{"formula": "monoclinic Ra2Fe2Cu2TeO10", "sg": "Cm", "xc": "ML-r2SCAN and HSE06", "ε∞": 4.4}
{"formula": "rhombohedral Ag3BiS3", "sg": "R3c", "xc": "ML-r2SCAN", "high-frequency dielectric constant ε∞ (r2SCAN)": 9}
{"formula": "monoclinic CaMg2F6", "sg": "C2/m", "xc": "ML-r2SCAN", "high-frequency dielectric constant ε∞ (r2SCAN)": 1.9}
{"formula": "monoclinic Hf2TiSe6", "sg": "C2/m", "xc": "ML-HSE06", "ε∞": 11}
{"formula": "AlGaHgSe2S2", "sg": "Cc", "xc": "ML-r2SCAN and r2SCAN+rVV10", "ε∞": 6.2}
{"formula": "orthorhombic Cu2ZnZrTe4", "sg": "Imm2", "xc": "ML-r2SCAN", "high-frequency dielectric constant ε∞ (r2SCAN)": 11}
{"formula": "triclinic NaYNiWO6", "sg": "P-1", "xc": "ML-HSE06, on the structure from r2SCAN+U", "ε∞ (HSE06)": 4.2}
{"formula": "monoclinic La(SeO4)F", "sg": "C2/m", "xc": "ML-r2SCAN", "ε∞": 2.7}